Machine-learning estimates, not calculations

ML-predicted hybrid DFT (HSE06) predicts that a defect pair of a Cu interstitial and a N interstitial (Cu(i)–N(i)) in alpha-quartz SiO2 has an Eb for EF at the VBM (positive = bound) of -2.52 eV.
ML-predicted hybrid DFT (HSE06) predicts that Sc on Si's site next to vanadium (V, which isn't a vacancy) on Si's site in diamond cubic Si in Fd-3m has an Eb for (Sc(Si)–vanadium(Si))^0 formed from Sc(Si)^- + vanadium(Si)^+ (positive = bound) of 1.09 eV.
ML-predicted hybrid DFT (HSE06) gives a defect pair of Be at the Hf position and Sn at the Hf position (Be(Hf)–Sn(Hf)) in monoclinic HfO2 in P2_1/c, No. 14 an Eb for (Be(Hf)–Sn(Hf))^0 formed from Be(Hf)^0 + Sn(Hf)^0 (positive = bound) of 0.37 eV.
estimated hybrid DFT (HSE06) gives P on N's site next to interstitial Ni in wurtzite GaN in P63mc an Eb for (P(N)–Ni(i))^2+ formed from P(N)^0 + Ni(i)^2+ (positive = bound) of 0.34 eV.
ML-hybrid DFT (HSE06) gives Fe on In's site next to Ga on In's site in bixbyite In2O3 in Ia-3 an Eb for (Fe(In)–Ga(In))^+ formed from Fe(In)^+ + Ga(In)^0 (positive = bound) of 0.07 eV.
surrogate hybrid DFT (HSE06) predicts that a defect pair of a substitutional B atom and a substitutional Sb atom (B(Ge)–Sb(Ge)) in Ge has an Eb for neutral pair from neutral constituents (positive = bound) of 1.09 eV.
estimated hybrid DFT (HSE06) predicts that Fe on Si's site next to interstitial C in beta-Si3N4 in P63/m has an Eb for (Fe(Si)–C(i))^+ formed from Fe(Si)^0 + C(i)^+ (positive = bound) of 1.85 eV.
estimated hybrid DFT (HSE06) predicts that a defect pair of As at the Si position and a Ni interstitial (As(Si)–Ni(i)) in zinc-blende Si0.5Ge0.5 (an ordered alloy) has an Eb for (As(Si)–Ni(i))^0 formed from As(Si)^+ + Ni(i)^0 + e⁻ (positive = bound) of 0.08 eV.
surrogate hybrid DFT (HSE06) gives a defect pair of Mg at the Ga position and a Ni interstitial (Mg(Ga)–Ni(i)) in beta-Ga2O3 an Eb for (Mg(Ga)–Ni(i))^2+ formed from Mg(Ga)^0 + Ni(i)^2+ (positive = bound) of 0.52 eV.
ML-estimated hybrid DFT (HSE06) gives a defect pair of B at the Zr position and a H interstitial (B(Zr)–H(i)) in ordered Hf0.5Zr0.5O2 in Pc, No. 7 (an ordered alloy) an Eb for EF at the CBM (positive = bound) of 0.34 eV.